LaY3O6 [C2] was studied in ML-r2SCAN and HSE06, where its largest longitudinal piezoelectric charge coefficient equals 1.1 pC/N.
In3Fe5O12 [I-43m] was studied in ML-r2SCAN and HSE06, where its largest longitudinal piezoelectric charge coefficient equals 2.6 pC/N.
Mg3HgGe2Se8 [I-42m] was studied in ML-r2SCAN+rVV10 and r2SCAN, where its largest longitudinal piezoelectric charge coefficient equals 5.7 pC/N.
Rb2CdSiO4 [Pmn2_1] was studied in ML-r²SCAN, where its largest longitudinal piezoelectric charge coefficient equals 9.4 pC/N.
Within ML-r2SCAN+rVV10 and r2SCAN, MgHgGe2As4 [I-4] is found to have a largest longitudinal piezoelectric charge coefficient of 1.1 pC/N.
Ba4GdDy3O10 [Pca2_1] was studied in ML-r²SCAN, where its largest longitudinal piezoelectric charge coefficient equals 2.5 pC/N.
ZnGa2Te3Se [P1] was studied in ML-r2SCAN+rVV10 and r2SCAN, where its largest longitudinal piezoelectric charge coefficient equals 1.8 pC/N.
Within ML-r2SCAN+rVV10 and r2SCAN, Ba2ZnP2 [Cmc2_1] is found to have a largest longitudinal piezoelectric charge coefficient of 21.4 pC/N.
Within ML-r2SCAN+rVV10 and r2SCAN, Ba5In4Se10 [Fmm2] is found to have a largest longitudinal piezoelectric charge coefficient of 12.6 pC/N.
MgPtIn [F-43m] was studied in ML-r²SCAN, where its largest longitudinal piezoelectric charge coefficient equals 7.0 pC/N.
LuSnTaO6 [P4_2nm] was studied in ML-r²SCAN, where its largest longitudinal piezoelectric charge coefficient equals 1.3 pC/N.
Within ML-r2SCAN+rVV10 and r2SCAN, BaSrMgAsP [Cmc21] is found to have a largest longitudinal piezoelectric charge coefficient of 19.0 pC/N.